Estimates, from a fitted model

# ML-estimated linear coefficient of thermal expansion [10⁻⁶/K]; ML-estimated formation enthalpy [eV/at.]; ML-estimated incompressibility [GPa]; ML-estimated shear modulus [GPa]
Ti2NbS 9.1 -0.88 155 83
hexagonal Nb0.99Ni0.01Se2 (space group P6_3/mmc) 10.7 -0.98 46.9 26.2
Hf2Pt 8.8 -0.89 166 58
K3MoO4F 29.2 -2.35 28.7 14.1
MgTeO4 6.7 -1.88 154 89
YGa1.2Al0.8 13.4 -0.67 74 56
CeScS2O 11.4 -2.90 100 44.1
Co0.01Ru0.99O2 6.2 -1.07 275 102
Ga2Mn3Si3O12 6.5 -2.65 172 84